Predictions of a model fitted to DFT for real and hypothetical materials (not simulated directly)

ML-RPBE predicts that the GaP₂Rh₃(031) surface in Pnma has a C adsorption energy (RPBE) of 3.07 eV.
ML-r²SCAN predicts that the As₂SnZn(213) surface in I4̄2d has an energy of hydrogen adsorption with the regularized-restored SCAN (r²SCAN) functional of -0.18 eV.
ML-RPBE gives the (100) surface of RhFe3B4 in Pm a C adsorption energy (RPBE) of 2.29 eV.
ML-RPBE predicts that the Ga₂S₇Sr₃(001) surface in C2/m has a H adsorption energy (RPBE) of 0.56 eV.
an ML model of the study of adsorption in HSE06+D4 (starting from r²SCAN's structures) predicts that the In₂N₃Y₂(311̄) surface in C2/m has a H* adsorption energy ΔE_ads (hybrid DFT, HSE06+D4) of -0.86 eV.
an ML model of the study of adsorption in HSE06+D4 (starting from r²SCAN's structures) predicts that the Mg₂O₃Zn(011) surface in Cmc2₁ has an adsorption energy E_ads of NH₃ calculated using HSE06 with the D4 dispersion correction of -1.48 eV.
ML-RPBE gives the Ag₂Mn₇(101̄0) surface in P3̄m1 a H adsorption energy (RPBE) of -0.42 eV.
ML-RPBE gives the MnN₁₂Ta₃VZn₇(110) surface in C2/c a H adsorption energy (RPBE) of -0.54 eV.
an ML model of the study of adsorption in HSE06 (starting from r²SCAN's structures) gives the N₅Sc₄Ti(010) surface in C2/m an O adsorption energy (HSE06) of 0.11 eV.
ML-r²SCAN gives the ordered TiGe₀.₅Si₁.₅(001) surface in Amm2 an energy of hydrogen adsorption with the regularized-restored SCAN (r²SCAN) functional of -0.11 eV.
ML-RPBE gives the (10-2) surface of TiVWMo3 in P21/m a C adsorption energy (RPBE) of 0.72 eV.
an ML model of the study of adsorption in HSE06+D4 (starting from r²SCAN's structures) predicts that the C₃Ge₂Zr₅(0001) surface in R3̄m has a F* adsorption energy ΔE_ads (hybrid DFT, HSE06+D4) of -3.27 eV.
an ML model of the study of adsorption in HSE06+D4 (starting from r²SCAN's structures) predicts that the Ca₃S₄Yb(001) surface in Pmmm has a H* adsorption energy ΔE_ads (hybrid DFT, HSE06+D4) of 0.15 eV.
ML-RPBE gives the Al₃Pd₂Sr(101̄0) surface in P6/mmm a H adsorption energy (RPBE) of -0.40 eV.
an ML model of the study of adsorption in HSE06 (starting from r²SCAN's structures) predicts that the GeHf₃N(130) surface in Cmcm has a ΔE_ads(CO) at the HSE06 level of -2.50 eV.
ML-r²SCAN predicts that the (10-11) surface of Sc3V6C8 in P-31m has an energy of oxygen adsorption with the regularized-restored SCAN (r²SCAN) functional of -2.00 eV.